Machine-learning estimates, not calculations

{"compound": "ZrO2", "space_group": "P21/c", "system": "vanadium migration by the interstitial mechanism, monoclinic, charge 0", "method": "ML-predicted r2SCAN", "migration barrier [eV]": 2.57}
{"compound": "Sc2O3", "space_group": "Ia-3", "system": "Sb migration by the interstitial mechanism, bixbyite, charge +3", "method": "surrogate HSE06", "migration enthalpy [eV]": 1.87}